Machine-learning estimates, not calculations

zinc-blende SiGe, complex of an O interstitial and a vanadium interstitial, alloy in an ordered configuration | surrogate HSE06 hybrid DFT (remark: shallow levels aren't counted) | (2+/1+) CTL above the VBM 0.16 eV
hexagonal La2O3 [No. 164], (Ca_La + Zr_La) complex | estimated HSE06 hybrid DFT | binding energy ((Ca_La–Zr_La)^{×} from Ca_La′ + Zr_La^{•}, energy released on pairing) 0.31 eV
ZrSiO4 [I41/amd], Mg on Zr's site next to Sc on Zr's site | ML-HSE06 hybrid DFT | binding energy ((Mg_Zr–Sc_Zr)′′′ from Mg_Zr′′ + Sc_Zr′, energy released on pairing) -0.59 eV
rhombohedral LiTaO3, diffusion of the Te_O-V_O complex, 2+ charge state | ML-predicted r2SCAN meta-GGA | migration barrier 2.77 eV
α-CaF2, (Zn_Ca + H_i) complex | estimated HSE06 hybrid DFT | binding energy ((Zn_Ca–H_i)^{•} from Zn_Ca^{×} + H_i^{•}, energy released on pairing) 0.65 eV
β-Si3N4, Sb hopping between interstitial positions, neutral charge state | ML-predicted HSE06 hybrid DFT | migration barrier 0.27 eV
SiC [F-43m], Bi migration by the interstitial mechanism, 3C, charge 0 | ML-predicted r2SCAN meta-GGA | migration barrier 1.82 eV
Si-I, (Ag_Si + Cl_i) complex | ML-estimated HSE06 hybrid DFT | binding energy (Fermi level in the middle of the gap, energy released on pairing) 1.06 eV
wurtzite AlN [No. 186], (Y_Al + Cl_i) complex | ML-predicted HSE06 hybrid DFT | binding energy ((Y_Al–Cl_i)^{×} from Y_Al^{×} + Cl_i^{×}, energy released on pairing) 0.53 eV
monoclinic ZrO2 [No. 14], (Y_Zr + N_i) complex | surrogate HSE06 hybrid DFT (remark: shallow levels aren't counted) | (2+/1+) CTL above the VBM 1.21 eV
CuAu-type InGaAs2, (P_Ga + C_i) complex, alloy in an ordered configuration | ML-predicted HSE06 hybrid DFT | binding energy ((P_Ga–C_i)^{×} from P_Ga^{×} + C_i^{×}, energy released on pairing) 1.25 eV
bixbyite In2O3 [No. 206], (P_O + In_i) complex | ML-HSE06 hybrid DFT (remark: shallow levels aren't counted) | (6+/2+) CTL above the VBM 0.87 eV
α-Ge, (Ga_Ge + Cl_i) complex | estimated HSE06 hybrid DFT | binding energy (neutral pair from neutral constituents, energy released on pairing) 1.32 eV
zinc-blende InP, Ni hopping between interstitial positions, neutral charge state | ML-estimated r2SCAN meta-GGA | migration barrier 0.74 eV
SiO2 [P3221], Br migration by the interstitial mechanism, α-quartz, charge +1 | ML-HSE06 hybrid DFT | migration barrier 0.44 eV
HfZrO4 [No. 7], (In_Hf + P_Hf) complex, alloy in an ordered configuration | ML-HSE06 hybrid DFT | binding energy ((In_Hf–P_Hf)′′ from In_Hf′ + P_Hf′, energy released on pairing) 0.1 eV
sinoite (Si2N2O), (As_O + N_O) complex | estimated HSE06 hybrid DFT (remark: shallow levels aren't counted) | (0/1-) CTL above the VBM 2.79 eV
polar orthorhombic HfO2 [No. 29], complex of Re at the Hf position and a vanadium interstitial | ML-predicted HSE06 hybrid DFT (remark: shallow levels aren't counted) | (2-/3-) CTL above the VBM 5.15 eV
anatase (TiO2), (As_O + Si_Ti) complex | estimated HSE06 hybrid DFT (remark: shallow levels aren't counted) | (1+/1-) CTL above the VBM 2.64 eV
beta-Ga2O3 [C2/m], Cl on O's site next to interstitial Co | ML-HSE06 hybrid DFT | binding energy ((Cl_O–Co_i)^{•••} from Cl_O^{•} + Co_i^{••}, energy released on pairing) -0.96 eV
zinc-blende GaAs [F-43m], vacancy of As next to interstitial Cr | estimated HSE06 hybrid DFT | binding energy (neutral pair from neutral constituents, energy released on pairing) 2.1 eV
C [Fd-3m], Co on C's site next to I on C's site | surrogate HSE06 hybrid DFT | binding energy (Fermi level at the conduction band minimum, energy released on pairing) 2.06 eV
MgO [Fm-3m], C migration by the interstitial mechanism, rock-salt, charge +2 | ML-r2SCAN meta-GGA | migration barrier 2.36 eV
zinc-blende GaP, Te hopping between interstitial positions, 2+ charge state | surrogate r2SCAN meta-GGA | migration barrier 1.23 eV